{"compound": "BiVTeO6", "space_group": "P-421m", "method": "ML-HSE06", "high-frequency relative permittivity": 5.29}
{"compound": "MnFe2Sb2(PO4)6", "space_group": "R-3", "method": "ML-r2SCAN+U and HSE06", "high-frequency relative permittivity": 2.95}
{"compound": "LiCuFeAlO4", "space_group": "P3m1", "method": "ML-HSE06, on the structure from r2SCAN+U", "high-frequency relative permittivity": 4.61}
{"compound": "K2PbIn2O6", "space_group": "Cmcm", "method": "ML-HSE06, on the structure from r2SCAN", "high-frequency dielectric constant (HSE06)": 3.47}
{"compound": "RbAgSe3", "space_group": "C2/c", "method": "ML-r2SCAN", "electronic part of the relative permittivity at the r²SCAN level": 7.60}
{"compound": "Ag2Al2SeS3", "space_group": "C2", "method": "ML-r2SCAN", "high-frequency relative permittivity": 5.44}
{"compound": "YAs3O9", "space_group": "Cc", "method": "ML-r2SCAN", "high-frequency relative permittivity": 2.76}
{"compound": "Tl2Cr3O12", "space_group": "Pbcn", "method": "ML-r2SCAN", "high-frequency relative permittivity": 3.97}
{"compound": "K2CdBr4", "space_group": "P21", "method": "ML-HSE06, on the structure from r2SCAN+rVV10", "high-frequency dielectric constant (HSE06)": 2.83}
{"compound": "KTlMgSnO4", "space_group": "R3c", "method": "ML-HSE06", "high-frequency relative permittivity": 3.64}
{"compound": "K3Lu3C4(CGa)4·2H2O", "space_group": "Cmc21", "method": "ML-r2SCAN", "high-frequency relative permittivity": 5.42}
{"compound": "Zn4Sb2O9", "space_group": "P-3c1", "method": "ML-r2SCAN", "electronic part of the relative permittivity at the r²SCAN level": 4.26}